- In0.1875Al0.8125N/In0.125Al0.875N on In0.125Ga0.875N(0001): ML-HSE06 with spin–orbit coupling (remark: this method failed a lab check) ΔEc (In0.125Al0.875N relative to In0.1875Al0.8125N) 0.29 eV
- Zn3GeS4 (I-42m): ML-HSE06+D3 predicted VBM–CBM gap 1.96 eV
- tin (I41/amd), Zn as a dilute alloying solute: ML-r2SCAN solution energy relative to the elemental solute 0.35 eV
- Ti2Pd on CdSe(0001): ML-r2SCAN with HSE06 band edges (remark: this method failed a lab check) electron injection barrier -0.55 eV
- Lu12Zr10O34(BO4)(PO4) (Cm), (112) facet, from the bulk band edges: ML-r2SCAN ionization energy 6.73 eV
- MnTa4O11 (100) (P2/c): ML-r2SCAN ionization energy 4.98 eV
- Ba4CeMnSn2O11 (P-1): ML-r2SCAN ΔEf -2.72 eV atom⁻¹
- K10Mg3Tl2Rh2Cl24 (C2): ML-r2SCAN+rVV10 effective mass of holes 11.2 m_e
- 4H-SiC (0001)–Ni3Ga interface: ML-r2SCAN with HSE06 band edges (remark: this method failed a lab check) electron injection barrier 1.43 eV
- Fr2SnBi2 (Ibam), bismuth monovacancy: ML-r2SCAN with HSE06 band edges (remark: further charges may be stable) (0/+) level relative to the valence band maximum 0.37 eV
- non-crystalline In2O3–Ta2O5–Ga2O3–Al2O3 (43 mol% In2O3, 36 mol% Ta2O5, 14 mol% Ga2O3, 7 mol% Al2O3): ML-r2SCAN+rVV10 (remark: a learned potential made the glass) formation energy per atom (E_form) -2.46 eV atom⁻¹
- GaC4N2H4I3 (P-1): ML-r2SCAN+rVV10 predicted VBM–CBM gap 2.35 eV
- non-crystalline Al0.64Ta0.23Ti0.13O1.59N0.14: ML-r2SCAN (remark: a learned potential made the glass) predicted electronic band gap taking tail states into account 2.92 eV
- Au3Cu on H-terminated diamond(110): ML-r2SCAN with HSE06 band edges (remark: this method failed a lab check) electron injection barrier 4.91 eV
- zinc (I41/amd), Ba as a dilute alloying solute: ML-r2SCAN solution energy relative to the elemental solute 2.00 eV
- Li4BiSc3S8 (01-18) (R-3m): ML-r2SCAN Ead of N using r²SCAN 1.55 eV
- Na2MgSiTe4 (101) (I-42m): ML-r2SCAN+rVV10 ionization energy 4.52 eV
- Pd3Pt3Sn4 (211) (I4/m): ML-r2SCAN+rVV10 vacuum work function 4.68 eV
- amorphous SiO2/HfO2 stack with an oxide layer whose cations are 75% actinium and 25% rubidium: ML-r2SCAN (remark: a learned potential made the glass; this method failed a lab check; the HfO2 is largely crystalline) gate threshold voltage shift -0.961 V
- LiZnSe2 (P-1): ML-r2SCAN me* 0.38 m_e
- ZrFe4Au (F-43m), (110) surface: ML-PBEsol specific surface energy 2.52 J/m2
- ErAgTe2 (P3m1), temperature: 300: ML-r2SCAN+rVV10 r2SCAN-BTE orientationally averaged lattice thermal conductivity at 300 K in the isotopically pure limit 0.83 W m-1 K-1
- Zn24In23AsO24N24 (Cm): ML-HSE06 predicted VBM–CBM gap 0.92 eV
- interface of In0.1875Ga0.8125As0.25Sb0.75 with CdSe0.3125Te0.6875, coherently strained to (001)-oriented InP: ML-HSE06 with spin–orbit coupling (remark: this method failed a lab check) ΔEc (CdSe0.3125Te0.6875 relative to In0.1875Ga0.8125As0.25Sb0.75) -0.12 eV